Calculated results with some random noise added

Formula	Space group	System	Theory	Result
Si3N4	#176	Ge(i) migration, β-phase, neutral charge state	approximate HSE06	E_mig along [0 0 1] 0.27 eV
hafnium zirconium oxide HfZrO4	#7	Na(i) migration, ordered ferroelectric, 1+ charge state	approximate r2SCAN	E_mig along [1 0 0] 1.87 eV